# Surrogate-model predictions for known or invented materials (not calculations)

The (221) face of LuTe in Pm3̄m was studied in ML-r2SCAN+rVV10, where its work function φ equals 3.36 eV.
Within ML-r2SCAN, a-ZrO₂ covered by crystalline Cu, interfacial oxygen 4.5 nm⁻² (remark: a learned potential made the glass) is found to have an unrelaxed work of separation of 2.66 J m-2.
Within ML-HSE06, Li_{Zn} in ZnSiP₂ in I4̄2d (remark: further charges may be stable) is found to have a trap level Et − Ev (+/0) of 0.01 eV.
Ir on amorphous HfSiO4 was studied in ML-r2SCAN (remark: a learned potential made the glass), where its unrelaxed work of separation equals 0.90 J m-2.